Values estimated by a neural network for possibly hypothetical materials.

[ML-r2SCAN with HSE06 band edges] beta-strontium monoaluminate (#173), Mg(Al) (remark: further charges may be stable): (0/-1) level relative to the valence band maximum = 1.67 eV
[ML-r2SCAN+rVV10 with HSE06 band edges] CuP10 (P-1), O on P's site (remark: further charges may be stable): (0/-1) level relative to the valence band maximum = 1.15 eV
[ML-DD-RSH-CAM] potassium monouranate (#139), Mo(U) (remark: further charges may be stable): (0/-1) level relative to the valence band maximum = 4.49 eV
[ML-HSE06] Pd2SnBa2S2O4 (#11), F(O) (remark: further charges may be stable): (0/-1) level relative to the valence band maximum = 1.52 eV